MnO9Se3 (space group P2_1, no. 4)
functional: ML-r2SCAN+U
remark: without LO-TO splitting
highest optical phonon frequency at Γ: 947 cm-1

HfO16Sn3TiZr3 (space group P1, no. 1)
functional: ML-DFT-r2SCAN
remark: without LO-TO splitting
highest optical phonon frequency at Γ: 765 cm-1

Ba2ZnCdP2Se8 (space group P-3m1)
functional: ML-DFT-r2SCAN
remark: without LO-TO splitting
highest optical phonon frequency at Γ: 453 cm-1

Ac2LaNb3Sn3O18 (space group P-1)
functional: ML-DFT-HSE06
remark: without LO-TO splitting
highest optical phonon frequency at Γ: 827 cm-1